# Approximate values from a learned model for materials that may not exist (not first-principles results)

Task: estimate the ML-r2SCAN result for HoSc12Te4Se3 [I4/mmm].
Answer: plasma energy ħω_p 2.29 eV